crystal & space group & theory & phonon-limited resistivity at 300 K [μΩ cm] \\
\hline
WTi3Sc4N8 & R-3m, No. 166 & ML-r2SCAN meta-GGA & 38.7 \\
NiAgNa & P-62m, No. 189 & ML-r2SCAN meta-GGA & 15.4 \\